A fitted model's guesses for possibly hypothetical materials (not calculations)

When the (100) facet of intermetallic Fe2Ru3 (I4/mmm, no. 139) is calculated with ML-r2SCAN, the work function Φ is 4.25 eV.